Machine-learning estimates for real and hypothetical materials (not first-principles results)

Within ML-r²SCAN+rVV10 with HSE06 band edges, interstitial S in Zn3SnS4 (P-43m) (remark: further charges may be stable) is found to have an ε(0/+) − Ev of 0.1 eV. Within ML-HSE06, Tm at the K position in ordered Cs0.125K0.875InSe2 (P2_1/m) (remark: further charges may be stable; 4f levels left out) is found to have an ε(0/+) − Ev of 2.0 eV. Within ML-HSE06, an oxygen monovacancy (VO) in Ac2 Bi1 Li1 O6 (P2₁/c) (remark: further charges may be stable) is found to have an ε(0/+) − Ev of 1.8 eV. Within ML-r²SCAN+rVV10 with HSE06 band edges, a substitutional iodine impurity at the selenium site (ISe) in As1 Ba1 Se3 (P2₁/c) (remark: further charges may be stable) is found to have an ε(0/+) − Ev of 1.3 eV. Within ML-DD-RSH-CAM, interstitial fluorine (Fᵢ) in Al1 Ca1 F6 Na1 (P3̄1c) (remark: further charges may be stable) is found to have an ε(0/+) − Ev of 3.1 eV. Within ML-HSE06, a lanthanum-on-scandium antisite (LaSc) in lanthanum scandate (Pnma) (remark: further charges may be stable) is found to have an ε(0/+) − Ev of 0.5 eV. Within ML-r²SCAN+rVV10 with HSE06 band edges, a substitutional samarium impurity at the potassium site (SmK) in potassium hexaiodotellurate (P2₁/c) (remark: further charges may be stable; 4f levels left out) is found to have an ε(0/+) − Ev of 1.4 eV. Within ML-r²SCAN with HSE06 band edges, N on Se's site in PtGeSe (Pca21) (remark: further charges may be stable) is found to have an ε(0/+) − Ev of 0.1 eV. Within ML-r²SCAN with HSE06 band edges, a substitutional nitrogen impurity at the oxygen site (NO) in Mg1 O2 Zn1 (R3̄m) (remark: further charges may be stable) is found to have an ε(0/+) − Ev of 1.1 eV. Within ML-DD-RSH-CAM, a selenium-on-rhodium antisite (SeRh) in Al1 Rh1 Se3 (R3m) (remark: further charges may be stable) is found to have an ε(0/+) − Ev of 0.6 eV. Within ML-DD-RSH-CAM, a barium-on-lanthanum antisite (BaLa) in Ba3 La2 Sb4 (P4₁) (remark: further charges may be stable) is found to have an ε(0/+) − Ev of 0.0 eV. Within ML-r²SCAN with HSE06 band edges, a selenium monovacancy (VSe) in Co3 Mn1 Se4 (Cm) (remark: further charges may be stable) is found to have an ε(0/+) − Ev of 0.6 eV. A substitutional oxygen impurity at the sulfur site (OS) in β-lanthanum disulfide was studied in ML-HSE06 (remark: further charges may be stable), where its ε(0/+) − Ev equals 0.1 eV. Within ML-DD-RSH-CAM, interstitial Ga in PtS (P42/mmc) (remark: further charges may be stable) is found to have an ε(0/+) − Ev of 1.6 eV. Within ML-r²SCAN+rVV10 with HSE06 band edges, a Tm atom occupying an Ag lattice site in silver gallium selenide (I-42d) (remark: further charges may be stable; 4f levels left out) is found to have an ε(0/+) − Ev of 1.4 eV. Within ML-DD-RSH-CAM, a substitutional bromine impurity at the oxygen site (BrO) in titanium dioxide (Cmcm) (remark: further charges may be stable) is found to have an ε(0/+) − Ev of 4.5 eV. Within ML-r²SCAN with HSE06 band edges, Nb on W's site in Sr3WO6 (R-3) (remark: further charges may be stable) is found to have an ε(0/+) − Ev of 1.0 eV. A substitutional carbon impurity at the oxygen site (CO) in calcium metasilicate (C2/c) was studied in ML-r²SCAN with HSE06 band edges (remark: further charges may be stable), where its ε(0/+) − Ev equals 3.1 eV. As vacancy in LaAsO4 (I41/amd) was studied in ML-r²SCAN with HSE06 band edges (remark: further charges may be stable), where its ε(0/+) − Ev equals 2.9 eV. Within ML-HSE06, a substitutional molybdenum impurity at the niobium site (MoNb) in Nb2 O9 Sr4 (P6₃/m) (remark: further charges may be stable) is found to have an ε(0/+) − Ev of 3.6 eV. Within ML-HSE06, a substitutional indium impurity at the cadmium site (InCd) in Cd1 Mg2 Te5 Zn2 (I4̄m2) (remark: further charges may be stable) is found to have an ε(0/+) − Ev of 2.0 eV. Within ML-HSE06, a substitutional nickel impurity at the bismuth site (NiBi) in B2 Bi2 O7 Sr1 (R32) (remark: further charges may be stable) is found to have an ε(0/+) − Ev of 0.1 eV. Interstitial hydrogen (Hᵢ) in Bi2 K1 Li1 S4 (Cmc2₁) was studied in ML-HSE06 (remark: further charges may be stable), where its ε(0/+) − Ev equals 1.8 eV. Within ML-r²SCAN with HSE06 band edges, a substitutional selenium impurity at the phosphorus site (SeP) in Ca4 P8 Sr1 (C2/m) (remark: further charges may be stable) is found to have an ε(0/+) − Ev of 1.3 eV.